# Estimates from a network trained on simulations for materials that may not exist

When triclinic Cu₂In₂PdSc₃Sn (space group No. 1) is calculated with ML-r²SCAN, the lowest bulk plasmon energy is 13.0 eV.
When hexagonal Al₂BaNi₃ (space group No. 194) is calculated with ML-r²SCAN, the lowest bulk plasmon energy is 11.6 eV.